Learned estimates of DFT results for possibly hypothetical materials:

| formula | symmetry | functional | result |
|---|---|---|---|
| Fm-3m LiF(100) on P42/nmc HgI2(001) | - | ML-r²SCAN+rVV10 with HSE06 band edges | valence offset (film less substrate) -3.18 eV |
| FrIn3 | I-4m2 | ML-r²SCAN | bulk modulus 24.8 GPa |